| crystal | symmetry | system | theory | remark | result |
|---|---|---|---|---|---|
| As3O28P8Sb | Pnnm | (001) face | ML-r2SCAN+U | - | VBM depth below vacuum 8.2 eV |
| U2Pt4GaSi3 | P-4m2 | - | ML-r2SCAN meta-GGA | - | incompressibility 160 GPa |
| Co0.53B0.32Sc0.15 amorphous alloy | - | - | ML-r2SCAN meta-GGA | a learned potential made the glass | E_form -0.2 eV per atom |
| CuAlS2(101) on a MoO3(100) substrate | - | - | ML-r2SCAN+rVV10 with HSE06 band edges | - | band offset VBM(film) − VBM(substrate) 2.3 eV |